Within ML-r²SCAN and r²SCAN+rVV10, BiSiTe$_3$ [R$\bar{3}$] is found to have a low-frequency dielectric constant of 25.